# A fitted model's guesses for real and hypothetical materials

compound & functional & remark & result \\
\hline
Al0.75In0.25As/In0.625Ga0.375As0.9375Sb0.0625 heterojunction, strained to In0.5625Ga0.4375As0.8125Sb0.1875 (001) & ML-HSE06 with spin–orbit coupling & this method failed a lab check & VBM of In0.25Al0.75As relative to In0.625Ga0.375As0.9375Sb0.0625 -0.32 eV \\
InP0.75As0.25/In0.4375Al0.5625As0.4375Sb0.5625 heterojunction, strained to InP (001) & ML-HSE06 with spin–orbit coupling & this method failed a lab check & VBM of InAs0.25P0.75 relative to In0.4375Al0.5625As0.4375Sb0.5625 -0.67 eV \\